crystal; theory; remark; electron barrier [eV]
Fm-3m Ar(111) with a Pbcn V2C(110) overlayer; ML-r2SCAN+rVV10 with HSE06 band edges; this method failed a lab check; 2.32
Fm-3m SrO(100) with a P-6m2 TaN(10-10) overlayer; ML-r2SCAN+rVV10 with HSE06 band edges; this method failed a lab check; 3.87
Cmcm YGe(001) on Pmn21 Cu3AsS4(010); ML-r2SCAN+rVV10 with HSE06 band edges; this method failed a lab check; 0.37
I41md TaAs(001) on Cmc21 Si2N2O(010); ML-r2SCAN+rVV10 with HSE06 band edges; this method failed a lab check; 3.68
P4/mmm TiAl(101) on P-3c1 Mg4Ta2O9(0001); ML-r2SCAN+rVV10 with HSE06 band edges; this method failed a lab check; 1.63
P6_3mc ZnO(11-20) with a P4/mbm Hf3Si2(110) overlayer; ML-r2SCAN+rVV10 with HSE06 band edges; this method failed a lab check; -0.09
I-42d ZnGeAs2(110) with a P4_2/mnm IrO2(110) overlayer; ML-r2SCAN+rVV10 with HSE06 band edges; this method failed a lab check; 0.61
R-3m NaRhO2(10-14) with a P6_3/mmc Zn(0001) overlayer, fit 3; ML-r2SCAN+rVV10 with HSE06 band edges; this method failed a lab check; 1.90